Surrogate-model predictions

CoSi2 [Fm-3m], vacancy-mediated P diffusion, fluorite-type, on Co's site, paired with a vacancy of Co
functional: surrogate r2SCAN
activation energy for migration: 2.88 eV

c-BN, Si_B-C_i pair
functional: ML-estimated HSE06
binding energy for all-neutral constituents: 3.19 eV

polar orthorhombic HfO2 [Pca21], interstitial nickel beside a tin atom occupying a hafnium site
functional: ML-estimated HSE06
remark: shallow levels aren't counted
ε(-2/-3) referenced to the valence band edge: 5.56 eV

HfZrO4 [Pc], In substituting for Zr directly beside the V_O defect, an ordered alloy
functional: ML-estimated HSE06
complex binding energy, In_Zr(-1) + v_O(+2) → In_Zr–v_O(+1): 0.87 eV

α-quartz SiO2 [P3221], complex of substitutional Al on the Si sublattice and a vacant Si site
functional: ML-HSE06
remark: shallow levels aren't counted
ε(+1/0) referenced to the valence band edge: 0.8 eV

GaAs [F-43m], Zr migration by the interstitial mechanism, zinc-blende, charge 0
functional: ML-estimated HSE06
migration barrier: 1.74 eV

4H-SiC [P63mc], complex of F at an interstitial site and one N atom in an interstitial position at nearest-neighbour separation
functional: estimated HSE06
binding energy (positive if they attract) (Fermi level at the valence band's top): 1.58 eV

θ-Al2O3 [C2/m], Hf on Al's site next to La on Al's site
functional: estimated HSE06
defect-pair binding energy for Hf_Al(+1) + La_Al(+1) → Hf_Al–La_Al(+2): -0.12 eV

C [Fd-3m], Fe migration by the interstitial mechanism, diamond-cubic, charge +2
functional: estimated r2SCAN
rate-limiting migration barrier: 2.47 eV

bulk 2H-WS2, yttrium in place of one tungsten atom beside a molybdenum atom occupying a tungsten site
functional: ML-HSE06
remark: shallow levels aren't counted
0/-1 ionization level above the VBM: 0.24 eV

germanium, Ag on Ge's site next to Zn on Ge's site
functional: estimated HSE06
remark: shallow levels aren't counted
ε(-1/-2) above the valence band maximum: 0.33 eV

wurtzite GaN, Cl_i defect immediately neighbouring C at a site normally held by N
functional: estimated HSE06
binding energy (positive if they attract) (C_N(+1) + Cl_i(+1) → C_N–Cl_i(+2)): 1.06 eV

ZnS [F-43m], migration of interstitial antimony, zinc-blende, charge +3
functional: estimated r2SCAN
kinetic barrier to long-range diffusion: 1.23 eV

litharge-type SnO, Sb in interstitial configuration in the +3 charge state
functional: surrogate HSE06
migration barrier: 1.07 eV

β-Ga2O3, nearest-neighbor pair of indium in place of one gallium atom and arsenic on the oxygen site
functional: ML-estimated HSE06
remark: shallow levels aren't counted
CBM-referenced depth of ε(+5/+3): 3.21 eV

wurtzite AlN, substitutional Zr on the Al site with the Mn_Al substitutional defect as its nearest neighbour
functional: surrogate HSE06
binding energy (positive if they attract) (Mn_Al(+1) + Zr_Al(+1) → Mn_Al–Zr_Al(+2)): -0.34 eV